Rough figures, taken from calculations and perturbed at random.

Within the approximate DFT (r2SCAN) approximation, the segregation energy (from the interior of Si) for the Si0.5Ge0.5/Si(110) heterostructure with an interfacial Ge or Si atom replaced by N (1.19×10¹⁴ cm⁻²) (remark: another sort of site lies lower; the alloy is an ordered stand-in) takes the value -0.1 eV.
According to approximate DFT (r2SCAN), the segregation energy (from the interior of In0.5Al0.5As) for Mg in place of Al, Ga or In at the interface of In0.5Al0.5As on In0.5Ga0.5As(001) (1.44×10¹⁴ per cm²) equals -0.07 eV.
As for Sn replacing Al or Ga at the interface of Al0.5Ga0.5As grown on GaAs(001) (1.56×10¹⁴ cm⁻²), the segregation energy (from the interior of Al0.5Ga0.5As) with approximate DFT (r2SCAN) comes out at 0.09 eV.
What does approximate DFT (r2SCAN) give for the segregation energy (from the interior of In0.25Ga0.75N) of Sb in place of N at the interface of In0.25Ga0.75N on GaN(0001) (0.71×10¹⁴ per cm²)? about 0.07 eV.
For the Si0.75Ge0.25/Si(001) heterostructure with an interfacial Ge or Si atom replaced by Ga (1.69×10¹⁴ cm⁻²) (remark: the alloy is an ordered stand-in), the segregation energy (from the interior of Si) expected from approximate hybrid DFT (HSE06) is about -0.18 eV.
As for the Ge/Si(111) heterojunction with Cu incorporated interstitially at the interface (1.95×10¹⁴ cm⁻²) (remark: another sort of site lies lower), the segregation energy (from the interior of Ge) with approximate hybrid DFT (HSE06) comes out at about -0.5 eV.
Entry for manganese incorporated on aluminum, gallium or indium sites at the interface between In0.5Al0.5As and the In0.5Ga0.5As(001) substrate (1.44×10¹⁴ cm⁻²): approximate hybrid DFT (HSE06) segregation energy (from the interior of In0.5Al0.5As) = about -0.07 eV.
The segregation energy (from the interior of In0.5Ga0.5P) for magnesium incorporated on aluminum, gallium or indium sites at the interface between In0.5Al0.5P and the In0.5Ga0.5P(001) substrate (1.55×10¹⁴ cm⁻²), according to approximate DFT (r2SCAN), is 0.1 eV.
This section concerns thallium replacing germanium or silicon at the interface between the Ge layer and the Si0.25Ge0.75(001) substrate (1.59×10¹⁴ cm⁻²) (remark: the alloy is an ordered stand-in), whose segregation energy (from the interior of Si0.25Ge0.75) in approximate DFT (r2SCAN) is -0.12 eV.
The approximate DFT (r2SCAN) value of the segregation energy (from the interior of GaN) for Zn replacing Al or Ga at the interface of AlN grown on GaN(0001) (2.85×10¹⁴ cm⁻²) is about 0.0 eV.
Note that the approximate DFT (r2SCAN) segregation energy (from the interior of GaAs) for C in place of As or P at the interface of In0.5Ga0.5P on GaAs(001) (0.78×10¹⁴ per cm²) is 0.03 eV.
We report the approximate hybrid DFT (HSE06) segregation energy (from the interior of GaP) for Na as an interstitial at the interface of GaP on Si(001) (1.69×10¹⁴ per cm²) as about -0.21 eV.
Property: segregation energy (from the interior of Si); system: the Ge/Si(111) heterojunction with Sb on an interfacial Ge or Si site (1.95×10¹⁴ cm⁻²); approximate hybrid DFT (HSE06) value: about 0.04 eV.
For reference, the approximate DFT (r2SCAN) segregation energy (from the interior of GaAs) for Se replacing As or P at the interface of In0.5Ga0.5P grown on GaAs(001) (0.78×10¹⁴ cm⁻²) is about -0.17 eV.
Property: segregation energy (from the interior of Al0.25Ga0.75N); system: In replacing Al or Ga at the interface of Al0.25Ga0.75N grown on GaN(0001) (2.85×10¹⁴ cm⁻²); approximate DFT (r2SCAN) value: about -0.01 eV.
